Estimated by a model fitted to DFT

crystal  symmetry  case  method  result
cubic calcium fluoride  -  K_Ca–Ni_i center  ML-predicted HSE06  binding energy of the complex for EF at the CBM (positive if bound) -0.22 eV
bixbyite indium oxide  Ia-3  F_O–Se_O center  ML-HSE06  binding energy of the complex for F_O^{•} + Se_O^{••••••} ⇌ (F_O-Se_O)^{•••••••} (positive if bound) -1.49 eV
monoclinic IGZO (InGaZnO4)  P2/m  Al_In–Be_i center, ordered alloy  estimated HSE06  binding energy of the complex for neutral defects (positive if bound) 0.32 eV
beta-Ga2O3  C2/m  In on Ga's site next to interstitial Cr  ML-estimated HSE06  binding energy of the complex for In_Ga^{×} + Cr_i^{••} ⇌ (In_Ga-Cr_i)^{••} (positive if bound) -0.01 eV
low quartz (silica)  -  Sc_Si–N_i center  estimated HSE06  binding energy of the complex for Sc_Si′ + N_i′ ⇌ (Sc_Si-N_i)′′ (positive if bound) -0.75 eV
magnesium oxide (MgO)  -  Ti_Mg–Y_Mg center  ML-estimated HSE06  binding energy of the complex for neutral defects (positive if bound) 0.48 eV
tetragonal hafnium silicate (HfSiO4)  I41/amd  Al_Si–Nb_Si center  surrogate HSE06  binding energy of the complex for EF at midgap (positive if bound) 0.36 eV
tetragonal germanium dioxide  -  C_O–Na_i center  ML-estimated HSE06  binding energy of the complex for C_O′ + Na_i^{•} ⇌ (C_O-Na_i)^{×} (positive if bound) 0.64 eV